Estimated by a model fitted to DFT

formula; functional; remark; result
TiSe (101̄0) [P6₃/mmc] on a BaTiO₃ (010) [Amm2] substrate; surrogate r2SCAN+rVV10; this method failed a lab check: work of separation; separation work 1.2 J/m2
LaPb₃ (111) [Pm3̄m] on a Co (0001) [P6₃/mmc] substrate; surrogate r2SCAN+rVV10; -; separation work 2.5 J/m2
Pmmn CuTe(001) on P4/nmm ThOS(001); surrogate r2SCAN+rVV10; this method failed a lab check: work of separation; separation work 0.4 J/m2
Fddd TiSi2(010) on I4/mmm La2BiO2(101); surrogate r2SCAN+rVV10; -; separation work 1.5 J/m2
Na (110) [Im3̄m] on a Mo₂GaC (101̄2) [P6₃/mmc] substrate; surrogate r2SCAN+rVV10; -; separation work 1.4 J/m2
Ta₂N (112̄1̄) [P3̄1m] on a Th (100) [Fm3̄m] substrate; surrogate r2SCAN+rVV10; -; separation work 3 J/m2
ScAl₃C₃ (0001) [P6₃/mmc] on a CaO (100) [Fm3̄m] substrate; surrogate r2SCAN+rVV10; -; separation work 1.5 J/m2
P4/mmm CoPt(101) on P63/mmc Be(10-11); surrogate r2SCAN+rVV10; -; separation work 4.5 J/m2
Cc Cu2GeSe3(010) on F-43m SiGe(110); surrogate r2SCAN+rVV10; -; separation work 2 J/m2
Pnma IrGe(001) on Pm-3m TbZn(100); surrogate r2SCAN+rVV10; -; separation work 3.7 J/m2
NbAs (101) [I4₁md] on a La₂O₂S (011̄1) [P3̄m1] substrate; surrogate r2SCAN+rVV10; this method failed a lab check: work of separation; separation work 1.2 J/m2
Mg(0001) on Ta2O5(100) (B-type pentoxide structure); surrogate r2SCAN+rVV10; this method failed a lab check: a work of adhesion's change between two substrates; ideal work of separation (W_sep) 0.9 J/m2